Machine-learning estimates, not calculations

ML-r2SCAN+rVV10 predicts that a film of tetragonal Cr5B3(101) on rhombohedral LaCuO3(01-12) has a work of separation of 5.7 J/m². ML-r2SCAN+rVV10 predicts that Im-3m W(111) on Fm-3m HfO2(110) (remark: this method failed a lab check: work of separation) has a work of separation of 1.95 J/m². ML-r2SCAN+rVV10 gives CoAl(110) on La2SiO5(100) (X1 oxyorthosilicate structure) (remark: this method failed a lab check: a work of adhesion's change between two substrates) a work of separation of 1.05 J/m². ML-r2SCAN+rVV10 gives F-43m InP(110) on Pnma SrSnO3(001) a work of separation of 1.44 J/m². ML-r2SCAN+rVV10 gives a film of tetragonal IrO2(110) on cubic SrSe(100) (remark: this method failed a lab check: work of separation) a work of separation of 1.12 J/m². ML-r2SCAN+rVV10 gives a film of hexagonal ZrTe(11-20) on cubic BaSe(100) (remark: this method failed a lab check: work of separation) a work of separation of 0.51 J/m². ML-r2SCAN+rVV10 gives a film of hexagonal NbN(10-10) on hexagonal Cr2AlC(0001) a work of separation of 3.93 J/m². ML-r2SCAN+rVV10 predicts that a film of tetragonal TiAl(110) on orthorhombic ScSi(001) has a work of separation of 2.39 J/m². ML-r2SCAN+rVV10 predicts that a film of cubic ScAl3(100) on monoclinic As2S3(010) (remark: this method failed a lab check: work of separation) has a work of separation of 1.59 J/m². ML-r2SCAN+rVV10 gives CuZn(110) on ZnF2(100) (rutile structure) (remark: this method has passed no lab check, and failed one on pairs that react) a work of separation of 0.39 J/m². ML-r2SCAN+rVV10 predicts that a film of tetragonal WO3(001) on monoclinic BiVO4(010) has a work of separation of 0.5 J/m². ML-r2SCAN+rVV10 predicts that a film of orthorhombic CaSO4(010) on cubic BeS(100) has a work of separation of 0.71 J/m². ML-r2SCAN+rVV10 predicts that Pt(111) on TiC(001) (rock salt structure) (remark: this method has passed no lab check, and failed one on pairs that react) has a work of separation of 3.23 J/m². ML-r2SCAN+rVV10 predicts that a film of TaN(11-20) [P-6m2] on cubic NaCl(110) (remark: this method failed a lab check: work of separation) has a work of separation of 0.69 J/m². ML-r2SCAN+rVV10 predicts that a film of trigonal Sc2C(01-11) on orthorhombic AuSn4(010) has a work of separation of 1.83 J/m². ML-r2SCAN+rVV10 predicts that a film of cubic Ir(110) on orthorhombic CaTi2O4(021) has a work of separation of 4.44 J/m².